At the ML-r2SCAN level, SrY₂S₄ (space group Pnma) shows a m_h* of 0.97 m_0.
According to ML-HSE06 + SOC, the junction between InAs and InₓAl₁₋ₓSb (x = 0.0625) (substrate: InAs(110)) (remark: this method failed a lab check) has a conduction band offset ΔE_c (positive if lower in InAs) of 1.31 eV.
At the ML-r2SCAN level, Nb₃Se₂Ga₃ (space group P6̄2m) shows a Drude plasma energy ħΩ_p of 2.65 eV.
At the ML-r2SCAN level, YAlSn₂ (space group P1̄) shows an estimated E_g of 0.00 eV.
According to ML-r2SCAN+rVV10 with HSE06 band edges, P-1 Te3SeO8(001) on P41212 TeO2(101) has a valence band offset ΔE_v (positive if lower in TeO₂) of 0.03 eV.
At the ML-r2SCAN level, SrF2 (space group Fm-3m) (temperature: 300) shows an isotope-pure κ_ph at T = 300 K, averaged over directions (BTE, r2SCAN) of 10.2 W/m·K.
According to ML-r2SCAN+rVV10, Ru(0001) on YF3(001) (β-YF3 structure) (remark: this method failed a lab check) has a work of interfacial separation per unit area of 0.80 J m-2.
According to ML-r2SCAN, AuZnIn₄ (space group P4/mmm) has a K_0 of 61 GPa.
At the ML-r2SCAN level, ScCo₃C₂ (space group P3̄m1) shows a ΔH_f of -0.07 eV atom⁻¹.
At the ML-r2SCAN level, Y₆Pd₃S₂O₃ (space group C2/m) shows a Drude plasma energy ħΩ_p of 2.45 eV.
According to an ML model of a learned potential, amorphous S₀.₇₃As₀.₂₇ has a mass density of 2.63 g cm⁻³.
At the ML-r2SCAN+rVV10 level, RbBiTe₂ (space group Fm3̄m) shows a K_0 of 32.4 GPa.
According to an ML model of the study of adsorption in HSE06 (starting from r2SCAN's structures), the (110) surface of AuSn3 (space group I4/mmm) has a hybrid-DFT (HSE06) adsorption energy for *H of 0.30 eV.
At the ML-r2SCAN+rVV10 level, a GdVO₄(110)/B₄C(010) stack (remark: this method failed a lab check) shows an interface separation energy of 2.14 J m-2.
According to ML-r2SCAN+rVV10 with HSE06 band edges, Sr(001) on a β-YF3-type YF₃(010) substrate has an n-type barrier height of 1.95 eV.
At the ML-r2SCAN+rVV10 level, double-layer NaSnPO₃F(OH) (remark: this method failed a lab check) shows a separation work of 0.565 J m-2.